Surrogate-model predictions

We ran ML-r²SCAN+rVV10 on LaZn(110)/CoSi2(111) and found that its ideal work of separation (W_sep) is 2.8 J m⁻².

We ran ML-r²SCAN+rVV10 on LaS(100)/MgPd(110) and found that its ideal work of separation (W_sep) is 1.3 J m⁻².

We ran ML-r²SCAN+rVV10 on SrNb4O6(001)/CuAu(001) and found that its ideal work of separation (W_sep) is 1.7 J m⁻².

When Ni(111)/WC(11-20) is calculated with ML-r²SCAN+rVV10, the ideal work of separation (W_sep) is 4.3 J m⁻².

When TlI(001)/ferroelectric orthorhombic HfO2(110) is calculated with ML-r²SCAN+rVV10, the ideal work of separation (W_sep) is 0.7 J m⁻².

We ran ML-r²SCAN+rVV10 on AlB2-type YSi2(10-11)/Cr(110) and found that its ideal work of separation (W_sep) is 3 J m⁻².

When YIr2(111)/LiBr(100) is calculated with ML-r²SCAN+rVV10 (remark: this method failed a lab check: work of separation), the ideal work of separation (W_sep) is 0.9 J m⁻².

When the interface between Os(0001) and MgAl2O4(001) is calculated with ML-r²SCAN+rVV10 (remark: this method failed a lab check: a work of adhesion's change between two substrates), the separation work is 0.9 J m⁻².